ML-r²SCAN+rVV10 predicts that La (0001) [P6₃/mmc] deposited on Si₂N₂O (010) [Cmc2₁] (remark: this method failed a lab check) has an ideal work of separation of 2.97 J/m².

an ML model of the study of adsorption in HSE06 (starting from r²SCAN+rVV10's structures) predicts that a (101̄2)-oriented LuZn₃P₃ surface (P6₃/mmc) has a H adsorption energy (HSE06) of 0.17 eV.

ML-r²SCAN predicts that a CaTc/amorphous Al₂O₃ gate stack (remark: a learned potential made the glass) has a rigid work of separation of 2.38 J/m².

ML-r²SCAN+rVV10 gives C₆H₁₀INO₂ (P1̄) an effective mass (holes) of 5.7 m_0.

ML-r²SCAN gives ZrW₂Se₄ (Cm) (remark: without LO-TO splitting) a maximum zone-center phonon frequency (no LO-TO splitting) of 279 1/cm.

ML-HSE06 + spin-orbit coupling gives the junction between In₀.₉₃₇₅Ga₀.₀₆₂₅As₀.₃₇₅P₀.₆₂₅ and GaSb grown on InP(001) (remark: this method failed a lab check) a VBM of In₀.₉₃₇₅Ga₀.₀₆₂₅As₀.₃₇₅P₀.₆₂₅ relative to GaSb of -1.04 eV.

ML-r²SCAN+rVV10 with HSE06 band edges gives P63/mmc Mg(0001) on P213 RuSi(110) (remark: this method failed a lab check) an n-SBH of 0.39 eV.

ML-r²SCAN gives crystalline MoPb on amorphous ZrO2 with 7 O/nm² between them (remark: a learned potential made the glass) a rigid work of separation of 2.18 J/m².

ML-HSE gives a Cl_O center in SrCaY₂Bi₂O₈ (P1̄) (remark: further charges may be stable) a transition level ε(0/1-) measured from the VBM of 3.06 eV.

ML-r²SCAN gives the a-SiO₂/a-HfO₂ interface with TlO_x interlayer (remark: a learned potential made the glass; this method failed a lab check; the HfO2 is largely crystalline) a ΔVt of -1.157 V.

ML-RPBE predicts that a (221)-oriented In₃TiN₄ surface (Pm3̄m) has a hydrogen adsorption energy calculated with the RPBE functional of -0.70 eV.

ML-r²SCAN, quasi-harmonic to first order predicts that NbVCu₂Si₄ (P4mm) has a r²SCAN orientation-averaged coefficient of linear thermal expansion at 300 K of 9.2 ppm/K.

an ML model of a dielectric-dependent hybrid + spin-orbit coupling gives KTaO3/LaScO3 on NdScO3(001) (remark: this method failed a lab check) a VBM of KTaO₃ relative to LaScO₃ of -0.02 eV.

ML-r²SCAN gives a crystalline RhNb/amorphous Al₂O₃ gate stack (remark: a learned potential made the glass; this method failed a lab check) an effective gate work function φm,eff of 4.27 eV.

ML-r²SCAN with HSE06 band edges predicts that V on Ge's site in FeGeMoO6 (P42nm) (in the growth that favours it most) (remark: further charges may be stable) has a ΔHf (EF = E_VBM + Eg/2) of 0.15 eV.

ML-r²SCAN gives Zn₂MnSc₂S₆ (Pmm2) (at 300 kelvin) a κL (isotopically pure) of 5.5 W/mK.

ML-r²SCAN gives UCuO₃ (R3) a mean linear CTE at 300 K of 6.3 ppm/K.

an ML model of the study of adsorption in HSE06+D4 (starting from r²SCAN's structures) gives a (102)-oriented Sc₃ZnGa₂ surface (Cmcm) an adsorption energy of hydrogen from HSE06 with the D4 dispersion correction of -1.20 eV.

ML-r²SCAN predicts that Mn9Se8 (P1) has a ΔEf of -0.78 eV atom⁻¹.

ML-r²SCANh predicts that SiTaO₃ (C2/m) has an εs of 9.9.

ML-r²SCAN with HSE06's shift predicts that a-(Y₂O₃)₀.₄₁₉(SiO₂)₀.₃₈₇(Ta₂O₅)₀.₁₉₄ (remark: a learned potential made the glass; this method failed a lab check) has a predicted Tauc gap of 5.24 eV.

ML-r²SCAN predicts that Sc₂AsN (P4/nmm) has a predicted band gap Eg of 0.00 eV.

ML-r²SCAN with hybrid band edges predicts that an amorphous Hf₀.₇P₀.₃O₂.₁₅/4H-SiC gate stack (remark: a learned potential made the glass; this method failed a lab check) has a ΔEc (barrier for electrons) of 1.81 eV.

ML-r²SCAN with hybrid band edges gives an amorphous Tb₂O₃/MoS₂ monolayer gate stack (remark: a learned potential made the glass; this method failed a lab check; 4f levels left out) a ΔEc (barrier for electrons) of 3.25 eV.